Rough figures, taken from calculations and perturbed at random.

Q: What is the approximate HSE06 binding energy (positive if they attract) (Fermi level at the conduction band's bottom) for C on Ga's site next to P on N's site in wurtzite GaN (P63mc) (remark: C_Ga–P_N(+1) can rearrange into a lower defect; C_Ga–P_N can rearrange into a lower defect)? A: about 1.66 eV.
The short answer is that the approximate r²SCAN+rVV10 unrelaxed work of separation for monolayer ZrNCl on VTe2 is 0.18 J/m².
Next is BiI3 on PtSTe, where approximate r²SCAN+rVV10 with HSE06 band edges puts the electron barrier from the lower sheet into the upper at -1.1 eV.
Estimated binding energy (positive if they attract) (Fermi level at mid-gap) for a complex of substitutional fluorine on the oxygen site and substitutional antimony on the tin site (FO–SbSn) in tetragonal rutile tin(IV) oxide (approximate HSE06): about -0.4 eV.
With approximate HSE06, the migration barrier (within the (0 0 1) plane) for interstitial tin (Sn_i) diffusion in 4H-carborundum (+2 charge state) is about 3.32 eV.
[approximate r2SCAN] The upper bound on the migration barrier (within the (1 -1 0) plane) for vacancy-assisted diffusion of substitutional lanthanum on germanium sites in rutile germanium(IV) oxide (-5 charge state) is about 2.94 eV.
The predicted conduction offset (film less substrate) for trigonal SrMg2As2(0001) on tetragonal TeO2(110), using approximate r²SCAN+rVV10 with HSE06 band edges, is about -0.29 eV.
With approximate HSE06, the transition level above valence band (+2/0) for a complex of substitutional beryllium on the boron site and a nitrogen vacancy (BeB–VN) in h-boron nitride is -0.26 eV.
